Fe₃Co₁₂Ru (111) [Pm3̄m] by an ML model of the study of adsorption in HSE06+D4 (starting from r2SCAN's structures) -> E_ads of CO (HSE06+D4) -2.19 eV
Nb₅Mo₄Au [P4/mmm] by ML-DFT-r2SCAN -> plasma frequency 4.69 eV
Mo5Be2B4 [Cmmm], (111) surface by ML-r2SCAN+rVV10 -> work function φ 4.80 eV
interface of GaAs with In₀.₀₆₂₅Al₀.₁₈₇₅Ga₀.₇₅As, (001) orientation, at the in-plane lattice constant of GaSb by ML-HSE06 + spin-orbit coupling (remark: this method failed a lab check) -> conduction band offset (In₀.₀₆₂₅Al₀.₁₈₇₅Ga₀.₇₅As relative to GaAs) 0.17 eV